{"compound": "Te₂O₅", "space_group": "P2₁/c", "method": "ML-r2SCAN+rVV10 and r2SCAN", "binding energy of the hole polaron [meV]": 250}
{"compound": "Mg₄In₂O₅", "space_group": "P2/m", "method": "ML-r2SCAN", "solar absorptance α_s (opaque) [%]": 60.9}